Estimates, from a fitted model

Columns: ML-estimated band gap E_g [eV]; ML-estimated CTE [10⁻⁶/K]; ML-estimated highest optical phonon frequency [cm⁻¹]; ML-estimated atomic volume [Å³]
NiTeS4 = 1.16 16.4 436 21.2
V0.92Pt0.08IrSn = 0.70 7.7 240 18.33
Al0.75In0.25N = 3.98 4.4 773 11.52
CsCoI2.01Br0.99 = 2.39 30.9 226 36.2
AgGa(SiSe3)2 = 2.46 10.0 489 24.0
Li2SMoO6 = 4.06 22.1 1140 12.85
HfMo0.2W1.8O8 = 3.90 -8.2 1053 17.20
Ba3Gd2(SbSe4)4 = 1.29 15.6 244 28.8
tetragonal Ti0.65Zr0.35O2 (I4_1/amd, #141) = 3.39 6.0 758 11.68
BaCdSe2 = 2.29 13.8 192 29.9
Na2Sb2.55Au0.45 = 0.71 28.4 217 29.4
Rb6HoAg13S11 = 1.61 24.4 295 24.2
CdSe4SiTl2 = 1.74 11.9 419 27.1
Ba2MgP2 = 1.37 13.6 302 29.8
Ba2CdO2 = 2.23 15.9 341 22.7
Al1.2In0.8H6Se3S12 = 2.59 21.6 1716 20.0